Rough figures, taken from calculations and perturbed at random

4H-SiC, defect pair of antisite C on the Si sublattice and Ga on the Si site; approximate HSE06; association energy (p-type limit, EF = Ev, positive if bound) 0.33 eV
fluorite CaF2, defect pair of a vacancy on the Ca sublattice and a H interstitial; approximate HSE06; (0/1-) acceptor level above the valence band 1.98 eV
β-Ga2O3 (space group C2/m), In on Ga's site next to Ti on Ga's site; approximate HSE06; association energy ((In_Ga-Ti_Ga)[0] formed from In_Ga[0] + Ti_Ga[0], positive if bound) -0.01 eV
monoclinic HfO2 (space group P21/c), defect pair of Lu on the Hf site and Sr on the Hf site; approximate HSE06 (remark: the host may rearrange around Lu_Hf–Sr_Hf(0); the host may rearrange around Lu_Hf–Sr_Hf(-1)); (0/1-) acceptor level above the valence band 0.35 eV
wurtzite GaN (space group P63mc), C on Ga's site next to Ca on Ga's site; approximate HSE06; association energy (neutral defects, positive if bound) 4.22 eV
α-Al2O3 (space group R-3c), defect pair of Ga on the Al site and Y on the Al site; approximate HSE06; (0/2-) transition level above the valence band 7.31 eV
beta-Si3N4, defect pair of B on the Si site and O on the N site; approximate HSE06; association energy ((B_Si-O_N)[0] formed from B_Si[1-] + O_N[1+], positive if bound) 2.01 eV
h-BN, C on the N site; approximate HSE06; (0/1-) acceptor level above the valence band 1.72 eV
zinc-blende AlAs, defect pair of O on the As site and O on the As site; approximate HSE06 (remark: the host may rearrange around O_As–O_As(0)); (2+/0) transition level above the valence band 1.03 eV
ZrO2 (space group P21/c), diffusion of interstitial Co, monoclinic, +3 charge state, unpaired electrons: 2; approximate HSE06 (remark: If the spin changes on the way, to 4 unpaired electrons, the barrier in r2SCAN could be as low as 2.93 eV); Em in the (1 0 0) plane 2.87 eV
c-In2O3, Be on the In site; approximate HSE06 (remark: the host may rearrange around Be_In(+1)); (1+/0) donor level above the valence band 0.71 eV
c-Si, defect pair of a substitutional Au impurity and a Mn interstitial; approximate HSE06; association energy (neutral defects, positive if bound) 1.73 eV
Y2O3 (space group Ia-3), diffusion of interstitial H, bixbyite, +1 charge state; approximate r2SCAN; Em (3D) 0.89 eV
alpha-quartz SiO2, defect pair of Al on the Si site and Mg on the Si site; approximate HSE06 (remark: the host may rearrange around Al_Si–Mg_Si(0)); (0/1-) acceptor level above the valence band 2.94 eV
YOF (space group R-3m), diffusion of interstitial Sn, rhombohedral, neutral; approximate r2SCAN (remark: The r2SCAN search in the smaller supercell gave a path whose top lies 0.5 eV above this path's highest saddle in that same cell; In r2SCAN another form that isn't compact lies up to 0.6 eV below the one that the barrier counts from; In r2SCAN the search met a form with two or more host atoms on other elements' sites, 2.4 eV under the path's top; The lowest form's or the saddle's largest moves, in the smaller cell and then in HSE06, add up to over 0.8 Å, so HSE06's value is less sure); Em in the (0 0 1) plane 0.9 eV
C (space group Fd-3m), S on C's site next to interstitial C; approximate HSE06; association energy (p-type limit, EF = Ev, positive if bound) -0.28 eV